Output of a DFT surrogate for real and hypothetical materials:

CaMg2N2 (0001) (P-3m1)/MoSe2 (0001) (P63/mmc) heterojunction by ML-r2SCAN+rVV10 with HSE06 band edges → band offset VBM(CaMg2N2) − VBM(MoSe2) 0.7 eV
Al2O3 (100) (C2/m)/Si (100) (Fd-3m) heterojunction by ML-r2SCAN+rVV10 with HSE06 band edges → band offset VBM(Al2O3) − VBM(Si) -3.9 eV
MgB4 (100) (Pnma)/YPO4 (100) (I41/amd) heterojunction by ML-r2SCAN+rVV10 with HSE06 band edges → band offset VBM(MgB4) − VBM(YPO4) 5.6 eV
Fm-3m MgO(100) on I-42m Cu2CdGeS4(001) by ML-r2SCAN+rVV10 with HSE06 band edges → band offset VBM(MgO) − VBM(Cu2CdGeS4) -1.6 eV
CaF2 (110) (Fm-3m)/HfO2 (110) (Pca21) heterojunction by ML-r2SCAN+rVV10 with HSE06 band edges → band offset VBM(CaF2) − VBM(HfO2) -2.8 eV
BiCuS2 (001) (Pnma)/Sr3Sn2O7 (100) (Cmcm) heterojunction by ML-r2SCAN+rVV10 with HSE06 band edges → band offset VBM(BiCuS2) − VBM(Sr3Sn2O7) 1.1 eV
Fm-3m Li2O(111) on Fd-3m Ge(111), fit 3 by ML-r2SCAN+rVV10 with HSE06 band edges → band offset VBM(Li2O) − VBM(Ge) -2.0 eV
R-3m Bi4Te3(10-11) on Fm-3m CaS(100) by ML-r2SCAN+rVV10 with HSE06 band edges → band offset VBM(Bi4Te3) − VBM(CaS) 1.4 eV
RuSi (110) (P213)/Ba4As2O (001) (I4/mmm) heterojunction by ML-r2SCAN+rVV10 with HSE06 band edges → band offset VBM(RuSi) − VBM(Ba4As2O) 0.5 eV
Fm-3m BaO(100) on Fm-3m KBr(100), fit 2 by ML-r2SCAN+rVV10 with HSE06 band edges → band offset VBM(BaO) − VBM(KBr) 2.0 eV
F-43m TiPtGe(100) on Fm-3m LiF(100) by ML-r2SCAN+rVV10 with HSE06 band edges → band offset VBM(TiPtGe) − VBM(LiF) 5.6 eV
Cu2HgGeS4 (001) (I-42m)/TlCl (100) (Pm-3m) heterojunction by ML-r2SCAN+rVV10 with HSE06 band edges → band offset VBM(Cu2HgGeS4) − VBM(TlCl) 0.4 eV